Estimates from a network trained on simulations for possibly hypothetical materials (not first-principles results):

AuBa2P (space group I41/amd); ML-r2SCAN+rVV10; electron band mass: 0.3 mₑ